Machine-learning estimates, not calculations

tetragonal BaHCl (001)/cubic BaZrO3 (100) stack / ML-estimated r²SCAN+rVV10 / work of separation: 0.78 J m⁻²